Properties predicted by machine learning for real and hypothetical materials (not calculations).

We ran ML-DFT (r2SCAN) on a (100)-oriented ordered W$_{0.5}$Mo$_{0.5}$O$_{3}$ surface (Amm2, orthorhombic) and found that its surface energy is 0.52 J/m².
When NdSc$_{12}$In$_{2}$GePd$_{12}$ (I4mm, tetragonal) is calculated with ML-DFT (r2SCAN) (remark: 4f levels left out), the estimated band gap is 0.00 eV.
We ran ML-r²SCAN+rVV10 with HSE06 band edges on I41/amd YSi2(101) on R-3m GeSb2Te4(0001) (remark: this method failed a lab check) and found that its electron barrier is -0.08 eV.
When dilute-limit Cu incorporation in palladium is calculated with ML-DFT (r2SCAN), the heat of solution from its element is -0.19 eV.
When the (010) surface of La2Pb5Mg3 (Cmmm) is calculated with an ML model of the study of adsorption in HSE06+D4 (starting from r²SCAN's structures), the adsorption energy of O by HSE06+D4 is -0.93 eV.
When a WO$_{3}$(001)/BaB$_{2}$O$_{4}$(11$\bar{2}$0) heterostructure is calculated with ML-r²SCAN+rVV10 with HSE06 band edges, the valence offset (film less substrate) is -0.80 eV.
When ScTa$_{3}$O$_{9}$ (P2$_{1}$/m, monoclinic) is calculated with ML-r²SCAN+rVV10, the shear modulus is 83 GPa.
When Sr$_{4}$ZnGa$_{3}$ (Imm2, orthorhombic) is calculated with ML-DFT (r2SCAN), the plasma frequency is 2.71 eV.
We ran ML-r²SCAN+U on a neutral vacant Mn site in Mn$_{2}$SiO$_{5}$ (Fddd, orthorhombic) (Mn-rich) and found that its formation energy is 6.94 eV.
We ran ML-r²SCAN+rVV10 on amorphous Zr63Ti29Ta8 oxide (remark: a learned potential made the glass) and found that its Young's modulus is 132 GPa.
When a-Hf$_{0.75}$Al$_{0.17}$Zr$_{0.08}$O$_{1.915}$ is calculated with ML-r²SCAN+rVV10 (remark: a learned potential made the glass), the Young's modulus is 152 GPa.
When Sn2GeO2 (I4/mmm) is calculated with ML-DFT (r2SCAN), the formation energy is -0.90 eV per atom.
We ran ML-DFT (r2SCAN) on Ge$_{2}$Sb$_{2}$S$_{7}$ (Fdd2, orthorhombic) and found that its static dielectric constant is 13.0.
When an InGaN$_{2}$(100) [wurtzite (11-20)]/cubic C(110) heterostructure, fit 4 is calculated with ML-r²SCAN+rVV10 with HSE06 band edges, the valence offset (film less substrate) is -0.37 eV.
We ran ML-r²SCAN+rVV10 on MgBeSb$_{4}$ (F222, orthorhombic) and found that its estimated band gap is 0.65 eV.
When MnHf$_{3}$O$_{8}$ (R$\bar{3}$m, rhombohedral) is calculated with ML-r²SCAN+rVV10 (remark: without LO-TO splitting), the highest zone-center phonon is 747 cm⁻¹.
We ran ML-DFT (r2SCAN) on BaCoAl$_{4}$ (Pmma, orthorhombic) and found that its mean linear thermal expansion at 300 K is 12.4 ppm/K.
We ran ML-DFT (r2SCAN) on a (110)-oriented ordered ScCu$_{2}$Mo$_{0.5}$W$_{2.5}$ surface (Pmn2$_{1}$, orthorhombic) and found that its work function is 4.02 eV.
We ran ML-hybrid DFT (HSE06) on the (101) surface of ZnInAsTe (Pmm2) (from the bulk band edges) and found that its ionization energy is 5.26 eV.
When a Cu$_{2}$CdSnTe$_{4}$(001)/BaSnO$_{3}$(110) heterostructure is calculated with ML-r²SCAN+rVV10 with HSE06 band edges, the valence offset (film less substrate) is 2.72 eV.
When amorphous Ta82Mo18 oxide is calculated with ML-r²SCAN+rVV10 (remark: a learned potential made the glass), the Young's modulus is 82 GPa.
We ran ML-DFT (r2SCAN) on Sr$_{2}$CoPd$_{4}$Ge$_{3}$ (P$\bar{4}$m2, tetragonal) and found that its formation energy is -0.58 eV per atom.
We ran ML-DFT (PBEsol) on the (111) surface of YPd3P (Pm-3m) and found that its work function is 4.44 eV.
When a (110)-oriented BeAl$_{4}$SiN$_{6}$ surface (I$\bar{4}$2d, tetragonal) is calculated with ML-DFT (r2SCAN), the surface energy is 2.53 J/m².
When Nb(110) on a Sr$_{2}$Si(100) substrate is calculated with ML-r²SCAN+rVV10 with HSE06 band edges (remark: this method failed a lab check), the electron barrier is 0.02 eV.
When the InP/AlAs heterojunction (substrate: Si$_{0.71875}$Ge$_{0.28125}$(001)) is calculated with ML-HSE06+SOC (remark: this method failed a lab check), the electron barrier from the first layer into the second is 0.18 eV.
We ran ML-r²SCAN and HSE06 on BaCrTeO6 (C2) and found that its electronic permittivity is 3.65.
We ran ML-DFT (r2SCAN) on TaB2 (P6/mmm) and found that its phonon-limited resistivity at 300 K is 10.9 μΩ cm.
We ran ML-DFT (r2SCAN) on a-Si$_{0.83}$Mg$_{0.09}$Sr$_{0.08}$O$_{x}$N$_{y}$ (N/(N+O) = 0.14) (remark: a learned potential made the glass) and found that its estimated gap with tail states is 3.81 eV.
We ran ML-DFT (r2SCAN) on GaBN$_{2}$ (I$\bar{4}$2d, tetragonal) and found that its electronic permittivity by r2SCAN is 5.18.
We ran ML-DFT (r2SCAN) on MgAuIn2 (Cmcm) and found that its plasma frequency is 5.92 eV.
We ran ML-r²SCAN+rVV10 on ZrSe$_{2}$(0001)/YOF(0001), fit 2 (remark: this method failed a lab check) and found that its work of separation is 0.25 J/m².